Formula	Symmetry	Case	Functional	m_e* [m_e]
CsSr2Nb3O10	P4/mmm	-	ML-r²SCAN	0.45
rhombohedral BrClHLa	#160	-	ML-r2SCAN+rVV10	4.7
triclinic CaCsF₄Tl	#1	-	ML-r²SCAN	0.91
monoclinic C₂₀H₂₈Na₂O₂₆Zn	#12	carriers: both	ML-HSE06 with spin-orbit coupling where it matters, over all directions	4.3
triclinic FeGe₄O₁₂Ru₃	#1	-	ML-r2SCAN+U	3.9
triclinic Al₁₆Ba₇HoO₃₂	#1	-	ML-r²SCAN	0.50
monoclinic F₆Hg₃O₂Sn	#12	-	ML-r2SCAN+U+rVV10	0.40
Ra3SrCe2O8	Cmce	-	ML-r²SCAN	38
triclinic Br₆KSbSn	#2	-	ML-r2SCAN+rVV10	0.78
trigonal CaF₉Ni₂Tl₃	#164	-	ML-r2SCAN+U	1.10
orthorhombic BaNiO₅Sc₂	#62	carriers: electrons	ML-HSE06 with spin-orbit coupling where it matters, over all directions	2.13
monoclinic Cl₃H₁₅N₂P₈Zn	#9	-	ML-r2SCAN+rVV10	2.56